None of the values below was calculated or measured; each is a machine-learned estimate of what the named method would yield. Some random noise has been added.

Density functional theory with estimated r2SCAN puts the impurity-modified work of separation for the Ag(001)/anti-rutile-type Ti2N(101) boundary decorated with 8.8 F atoms per square nanometre (remark: not checked against measurements) at 0.3 J/m².
Density functional theory with estimated r2SCAN+rVV10 puts the relaxed separation work for Pd(001) on baddeleyite-type ZrO2(-111) with 3.4 P atoms per square nanometre between them (remark: this method failed a lab check: a work of adhesion's change between two substrates) at 1.1 J/m2.
With estimated HSE06, the pair binding energy (neutral charge states, negative if unbound) for the 1NN complex of the Zn interstitial with one Ru atom in place of a host Ge atom in germanium is about 1.9 eV.
For the segregation energy (best interface site versus semiconductor bulk, negative values favour pile-up) of Zn on a host lattice site at the interface that Si(001) forms with amorphous Y2O3 (remark: an idealized interface; a learned potential made the glass), estimated r2SCAN yields -0.1 eV.
Estimated r2SCAN puts the dopant segregation energy (best interface site relative to the semiconductor interior, negative if the interface is preferred) for a single Mn interstitial at the interface of PtGe on Si(111) (remark: an idealized interface) at about -0.9 eV.
Modelling a defect pair in SiGe (F-43m) with C on the Si sublattice next to substitutional La on the Si site (remark: all defects neutral) with estimated HSE06, one finds that the pair binding energy is 0.90 eV.
Within the estimated HSE06 approximation, the binding energy (energy released when two neutral defects form a neutral pair) for the vanadium interstitial paired with a single Mn interstitial at nearest-neighbour distance in orthorhombic Si2N2O takes the value 3.30 eV.
Evaluating the relaxed work of adhesion for the TiN(001)/SiO2(001) (α-cristobalite structure) boundary decorated with N impurities at 1.5e15 cm⁻² (remark: not checked against measurements) with estimated r2SCAN gives 0.83 J/m2.
Density functional theory with estimated r2SCAN puts the minimum segregation energy (interface minus semiconductor interior, at the most favourable site) for the Ni3Sn4 (relaxed from COD 2106093)/Ge(110) heterointerface hosting a single F interstitial (remark: an idealized interface) at -0.8 eV.
The interface segregation energy that estimated r2SCAN assigns to interstitial H placed at the Ni2Si (Co2Si type)-on-Ge(110) interface (remark: an idealized interface) is -1.34 eV.
In this work, the trapping energy (energy released when the neutral cluster binds one more neutral interstitial) for the Fe interstitial held at a monovacancy with three Zn substituted in its first shell in germanium at the estimated HSE06 level is 2.0 eV.
Property: energy of segregation (dopant at the optimal interface site minus dopant in the semiconductor); system: Tm on SiGe(001) with one Ru atom in an interstitial position at the interface (remark: an idealized interface); estimated r2SCAN value: about -2.1 eV.
The table lists the estimated r2SCAN energy of segregation (dopant at the optimal interface site minus dopant in the semiconductor) for the BaSi/Si(001) heterointerface hosting the Cr_i defect (remark: an idealized interface) as -1.4 eV.
For the Ru interstitial paired with B on the Ge sublattice at nearest-neighbour distance in SiGe (F-43m), estimated HSE06 gives the pair binding energy (neutral charge states, negative if unbound) as 1.26 eV.
